According to ML-DFT-r2SCAN, Ti3PdO [Cmcm] has a shear modulus G of 70 GPa.
According to ML-r²SCAN+rVV10, amorphous Zr78Al22 oxynitride with 54% N (remark: a learned potential made the glass) has an energy of formation from the elements of -2.5 eV atom⁻¹.